Estimated by a model fitted to DFT

In on Ge's site next to interstitial C in diamond-cubic Ge in Fd-3m was studied in estimated HSE06 (remark: shallow levels aren't counted), where its (0/-1) level relative to the valence band maximum equals 0.46 eV.
The As–Zn complex (As_{O}–Zn_{Ga}) in InGaZnO₄ in #10 (an ordered alloy) was studied in ML-estimated HSE06, where its pair binding energy ((As_{O}–Zn_{Ga})⁺⁵ from As_{O}⁺⁵ + Zn_{Ga}⁰, positive if bound) equals 2.67 eV.
Within estimated HSE06, Se on O's site next to Y on Hf's site in monoclinic HfO2 in P21/c is found to have a pair binding energy ((Se_{O}–Y_{Hf})⁺⁷ from Se_{O}⁺⁸ + Y_{Hf}⁻¹, positive if bound) of 1.91 eV.
Within ML-estimated HSE06, Au on Si's site next to interstitial Ni in diamond cubic Si in Fd-3m is found to have a pair binding energy ((Au_{Si}–Niᵢ)⁺¹ from Au_{Si}⁺¹ + Niᵢ⁰, positive if bound) of 0.64 eV.